At the ML-RPBE level, the orthorhombic AlCr3C4 (101) surface (Pmmm) shows a ΔE_CO* (RPBE) of -1.25 eV.